Surrogate-model predictions

* P63/mmc Nb4AlC3(0001) on Im-3m Ta(100): estimated r²SCAN+rVV10 work of separation 4.11 J/m²
* film of cubic NbN (100) on rhombohedral LaCuO$_{3}$ (10-14): estimated r²SCAN+rVV10 work of separation 4.42 J/m²
* film of hexagonal MoSe$_{2}$ (0001) on cubic ScPdSb (110): estimated r²SCAN+rVV10 work of separation 0.57 J/m²
* P63/m Sr3GaN3(0001) on Pc Ag2ZnSiS4(010): estimated r²SCAN+rVV10 work of separation 0.93 J/m²
* film of cubic PtAl (110) on monoclinic ZrTe$_{3}$ (10-1): estimated r²SCAN+rVV10 work of separation 1.51 J/m²
* film of hexagonal Ta$_{3}$AlC$_{2}$ (0001) on cubic Ca (100): estimated r²SCAN+rVV10 work of separation 2.1 J/m²
* Pa-3 PdAs2(111) on P-3m1 Ni2In3(0001): estimated r²SCAN+rVV10 work of separation 2.31 J/m²
* film of antifluorite Rh$_{2}$P (100) on trigonal CaMg$_{2}$Sb$_{2}$ (0001): estimated r²SCAN+rVV10 (remark: this method failed a lab check: work of separation) work of separation 2.42 J/m²